BaWO4 (101) (scheelite type) with an Ir (001) overlayer by ML-r²SCAN+rVV10 with HSE06 band edges -> electron injection barrier 2.81 eV
a-Ga–Ge–Sb–Se (5 at.% Ga, 30 at.% Ge, 28 at.% Sb and 37 at.% Se) by an ML model of a learned potential -> density (d) 5.15 g/cm³
Cu10Te4S13 (Cm), bromine atom occupying a tellurium lattice site, under the most favorable growth conditions for the defect by ML-r²SCAN with HSE06 band edges (remark: further charges may be stable) -> energy of defect formation with the Fermi level at the gap centre 0.99 eV
Bi3Ca5(10-10) surface (P-62m) by ML-DFT (PBEsol) -> vacuum work function 2.99 eV
SnGaSc2(10-1) surface (P21/m) by ML-DFT (PBEsol) -> γ_surf 1.02 J/m²
Ta4Ca5O15 (P-3m1) by ML-HSE06 hybrid DFT -> predicted Eg 4.62 eV
YAlO3 (001) (orthorhombic perovskite type) with a Tl (0001) overlayer by ML-r²SCAN+rVV10 with HSE06 band edges -> electron injection barrier 3.27 eV
Sn2Ba5P6 (Pbam) by ML-r²SCAN+rVV10 -> r2SCAN-BTE orientationally averaged lattice thermal conductivity at 300 K in the isotopically pure limit 2.32 W/(m K)
stack with a mixed oxide of barium (50%) and vanadium (50%) between amorphous SiO2 and amorphous HfO2 by ML-r2SCAN meta-GGA (remark: a learned potential made the glass; this method failed a lab check; the HfO2 is largely crystalline) -> ΔVt -0.775 V
monolayer WS2/NbN (100) by ML-r²SCAN+rVV10 with HSE06 band edges (remark: this method failed a lab check) -> electron injection barrier 0.24 eV
crystalline Zr3HfN4 on an amorphous HfO2 substrate, interfacial oxygen 2 nm⁻² by ML-r2SCAN meta-GGA (remark: a learned potential made the glass) -> unrelaxed Wad 3.86 J/m²
RuFeSc(011) surface (Imma) by ML-r²SCAN+rVV10 -> γ_surf 2.46 J/m²
ScAgP2S6 (P-31c), arsenic atom occupying a sulfur lattice site by ML-HSE06 hybrid DFT (remark: further charges may be stable) -> (0/−) CTL above the VBM 1.35 eV
Al2SeS2 (P3m1) by ML-HSE06 hybrid DFT -> predicted Eg 2.57 eV
Cs2ZnHfS4 (Fddd), Nb on Hf's site by ML-HSE06 hybrid DFT (remark: further charges may be stable) -> (0/−) CTL above the VBM 3.43 eV
Al2MoHf5 (R-3m) by ML-r2SCAN meta-GGA -> predicted Eg 0.00 eV
α-FeSi2 on β-Ga2O3(001) by ML-r²SCAN with HSE06 band edges (remark: this method failed a lab check) -> electron injection barrier 0.24 eV
a-As–Sb–Se (32 at.% As, 11 at.% Sb and 57 at.% Se) by ML-HSE06 hybrid DFT (remark: a learned potential made the glass) -> predicted band gap (tail states excluded) 2.07 eV
AlFeLi2Te4(102) surface (I-42m) by ML-r2SCAN meta-GGA -> ionisation energy 5.41 eV
ordered Mg0.75Cd0.25Te (Pmn21) by an ML model of an optimally tuned hybrid with spin-orbit coupling -> predicted Eg 3.37 eV
TiCa4N4(010) surface (Cmcm) by ML-r2SCAN meta-GGA -> ionisation energy 2.41 eV
In3Mg (Pm-3m) by ML-r2SCAN meta-GGA -> incompressibility 44.4 GPa
I4mm Pb2ZrTiO6 (110) [perovskite (100)]/Pnma GeS (001) stack by ML-r²SCAN+rVV10 (remark: this method failed a lab check) -> ideal work of separation 0.63 J/m²
Zn7O6S (P21), neutral O vacancy, O-rich by ML-r2SCAN meta-GGA -> defect formation enthalpy ΔHf 4.04 eV
Al5Ni6(110) surface (C2/m) by ML-r2SCAN meta-GGA -> vacuum work function 4.52 eV
LaRu2 on ZnSe(110) by ML-r²SCAN with HSE06 band edges (remark: this method failed a lab check) -> electron injection barrier 0.47 eV
a-Ta–B–H (37 at.% Ta, 55 at.% B and 8 at.% H, 2.616 g/cc) by ML-r²SCAN+rVV10 (remark: a learned potential made the glass) -> elastic modulus (E) 368 GPa
CdFe2O6 (P-31m), (0001) surface by ML-RPBE -> DFT-RPBE adsorption energy E_ads of H -1.24 eV
Sr2Ca6RhAg (Fm-3m) by ML-r2SCAN meta-GGA -> formation enthalpy -0.16 eV atom⁻¹
Zr4CaSr3O12 (P1), oxygen vacancy hopping, ion charge: -2, path: the easiest by ML-r²SCAN on a learned potential's paths -> Em 0.70 eV
C6H16MgO8 (P21/c), temperature: 300 by ML-r2SCAN meta-GGA -> r2SCAN-BTE orientationally averaged lattice thermal conductivity at 300 K in the isotopically pure limit 1.73 W/(m K)
Li2Si3H6PbO12(100) surface (Pmmn) by ML-r2SCAN meta-GGA -> γ_surf 0.42 J/m²